Estimated by a model fitted to DFT

At the ML-HSE06 level, Hf on the In sublattice with a single Y atom replacing Ga as its nearest neighbour in InGaZnO4 [P2/m] (an ordered alloy) shows a neutral-state association energy of 0.15 eV.
At the ML-estimated HSE06 level, a nearest-neighbor pair of interstitial nickel and a beryllium atom at an interstitial site in fluorite CaF2 shows a binding energy of the +3 complex of -0.8 eV.
According to ML-predicted HSE06, a nearest-neighbor pair of Si substituting for O and Al on the Hf site in monoclinic HfO2 [P21/c] (remark: shallow levels aren't counted) has a transition level above valence band (+1/-1) of 3.51 eV.
According to ML-estimated HSE06, the first-neighbour pair formed by substitutional Y on the Al site and B occupying one Al site in α-Al2O3 has a Fermi-level-dependent binding energy at mid-gap of 0.43 eV.
According to ML-HSE06, the Nb-on-Cd substitution next to a single Ge atom replacing Cd in zinc-blende CdTe [F-43m] has an energy gain upon Ge_Cd(+2) + Nb_Cd(+1) → Ge_Cd–Nb_Cd(+3) of -0.42 eV.
At the surrogate HSE06 level, the 1NN complex of Mg occupying one Si site with an extra Na atom between lattice sites in diamond cubic Si [Fd-3m] shows a charge-neutral pair binding energy of 1.54 eV.
At the ML-r2SCAN level, interstitial I atoms, q = -1 in cuprite Cu2O shows a long-range migration barrier of 0.3 eV.
At the surrogate HSE06 level, the B_C-Cu_i complex in 4H-SiC shows a fixed-charge binding energy (q = +1) of 0.86 eV.
According to ML-HSE06, interstitial K next to interstitial vanadium (V, which isn't a vacancy) in α-SnO [P4/nmm] (remark: shallow levels aren't counted) has a charge-state transition level (4+/3+) referenced to the VBM of 0.2 eV.
According to ML-predicted r2SCAN, Te in interstitial configuration in charge state 0 in zinc-blende GaP has a migration barrier of 0.96 eV.
At the surrogate r2SCAN level, interstitial Ni carrying total charge +1 in Y2O3 [Ia-3] (bixbyite) shows a migration barrier of 0.89 eV.
According to ML-estimated HSE06, the C_B-Hf_B complex in bulk hexagonal BN (remark: shallow levels aren't counted) has a ε(-1/-2) − E_V of 5.24 eV.
According to ML-predicted HSE06, a complex of the Bi-on-C substitution and substitutional As on the C site at nearest-neighbour separation in diamond has a complex binding energy for total charge +1 of -1.37 eV.
At the ML-estimated r2SCAN level, W interstitial, q = +2 in ZrO2 [P42/nmc] (tetragonal) shows a migration barrier of 2.03 eV.
According to estimated HSE06, W on Al's site next to interstitial H in wurtzite AlN [P63mc] has a neutral-state association energy of 3 eV.
According to ML-estimated HSE06, the Ti_Sc-V_Sc complex in cubic Sc2O3 [Ia-3] (remark: shallow levels aren't counted) has a transition level below conduction band (-2/-3) of 0.86 eV.
According to estimated HSE06, interstitially diffusing I in the +3 charge state in β-Ga2O3 has a migration barrier of 0.88 eV.
At the surrogate r2SCAN level, Ni in interstitial configuration [+1] in TiO2 [P42/mnm] (rutile) shows a rate-limiting migration barrier of 0.47 eV.
At the surrogate HSE06 level, the nearest-neighbour pair of the Sc_Ga substitutional defect and Mo at a site normally held by Ga in wurtzite GaN (remark: shallow levels aren't counted) shows a position of the +3/+2 level above the VBM of 0.81 eV.
According to ML-predicted HSE06, a complex of a Si atom occupying a P site and W at an In site in cubic InP [F-43m] has an equilibrium binding energy at the conduction band's bottom of 0.65 eV.
According to surrogate HSE06, a complex of Y on the Zr sublattice and the Zn-on-Hf substitution at nearest-neighbour separation in HfZrO4 [Pc] (an ordered alloy) (remark: shallow levels aren't counted) has a (-1/-3) level measured from the valence band maximum of 1.49 eV.
According to surrogate HSE06, a complex of chlorine in place of one nitrogen atom and fluorine on the oxygen site in Si2N2O [Cmc21] (remark: shallow levels aren't counted) has a -1/-3 charge-state transition energy above the VBM of 6.28 eV.
According to surrogate HSE06, a nearest-neighbor pair of a H atom at an interstitial site and a Re atom occupying an In site in bixbyite In2O3 (remark: shallow levels aren't counted) has a +3/+2 level relative to the VBM of 1.97 eV.
At the ML-estimated HSE06 level, S in place of one O atom paired with interstitial C in quartz (SiO2) [P3221] shows a binding energy of the +1 complex of 0.82 eV.
At the surrogate HSE06 level, an extra, interstitial H atom beside W replacing a Ga atom in zinc-blende GaAs [F-43m] shows a Fermi-level-dependent binding energy at mid-gap of 0.78 eV.
At the ML-estimated r2SCAN level, Hf substituting Be and migrating via a Be vacancy in the -2 charge state in BeO [P63mc] (wurtzite) shows a migration energy of 2.52 eV.
At the ML-estimated HSE06 level, interstitial S diffusion in ZnTe [F-43m] (zinc-blende, charge +2) shows a migration barrier of 0.85 eV.
At the surrogate HSE06 level, a Fe_La substitution paired with nitrogen replacing an oxygen atom in A-type La2O3 (remark: shallow levels aren't counted) shows a CBM-referenced depth of ε(+5/+4) of 4.19 eV.
At the estimated HSE06 level, palladium on the germanium site beside aluminum at a silicon site in SiGe, ordered as zinc blende (the real alloy is random) (remark: shallow levels aren't counted) shows a transition level above valence band (-1/-2) of 1 eV.
At the surrogate r2SCAN level, Pt migration by the interstitial mechanism in HfSiO4 [I41/amd] (zircon-type, charge +1) shows a hopping barrier for long-range diffusion of 0.84 eV.
At the ML-predicted HSE06 level, a single C atom replacing Si paired with the C_Si substitutional defect at nearest-neighbour distance in β-Si3N4 shows a binding energy (positive if they attract) (Fermi level at the conduction band's bottom) of -1.16 eV.
At the ML-predicted HSE06 level, Se migration by the interstitial mechanism in GeO2 [P3121] (α-quartz, charge 0) shows a migration barrier of 1 eV.